columbite cadmium metaniobate was studied in ML-r²SCAN with spin–orbit coupling, where its hole-band spin splitting equals 0.0 meV.

Within ML-r²SCAN with spin–orbit coupling, LiTaWO₆ [R3, rhombohedral] is found to have a hole-band spin splitting of 8.8 meV.

Within ML-r²SCAN with spin–orbit coupling, Sc₅O₄(SO₃)₂Al₃ [C2/m, monoclinic] is found to have a hole-band spin splitting of 0.0 meV.

Within ML-r²SCAN with spin–orbit coupling, LiSr₄V₃O₁₂ [I-42d, tetragonal] is found to have a hole-band spin splitting of 0.0 meV.

Within ML-r²SCAN with spin–orbit coupling, Mg2Ti3O8 [R-3m] is found to have a hole-band spin splitting of 0.0 meV.

Within ML-r²SCAN with spin–orbit coupling, double perovskite Ca₂LuTaO₆ is found to have a hole-band spin splitting of 0.0 meV.

NaScCr2O8 [I-4m2] was studied in ML-r²SCAN with spin–orbit coupling, where its hole-band spin splitting equals 0.0 meV.

Within ML-r²SCAN with spin–orbit coupling, SrY₂Se₄ [Cmcm, orthorhombic] is found to have a hole-band spin splitting of 0.0 meV.

Within ML-r²SCAN with spin–orbit coupling, Sr2WN3 [P-1] is found to have a hole-band spin splitting of 0.0 meV.

orthorhombic bismuth tantalate was studied in ML-r²SCAN with spin–orbit coupling, where its hole-band spin splitting equals 0.0 meV.

Within ML-r²SCAN with spin–orbit coupling, CuAlP₂Se₆ [C2, monoclinic] is found to have a hole-band spin splitting of 13.9 meV.

FrCu₃SeS [P3m1, trigonal] was studied in ML-r²SCAN with spin–orbit coupling, where its hole-band spin splitting equals 0.0 meV.

KY4Ti2BO13 [Pc] was studied in ML-r²SCAN with spin–orbit coupling, where its hole-band spin splitting equals 0.2 meV.

Within ML-r²SCAN with spin–orbit coupling, GaSeTe [P1, triclinic] is found to have a hole-band spin splitting of 54.4 meV.

Sr₃Al₂P₄ [C2/c, monoclinic] was studied in ML-r²SCAN with spin–orbit coupling, where its hole-band spin splitting equals 0.0 meV.

Li2Pb(FeO3)2 [R-3] was studied in ML-r²SCAN with spin–orbit coupling, where its hole-band spin splitting equals 0.0 meV.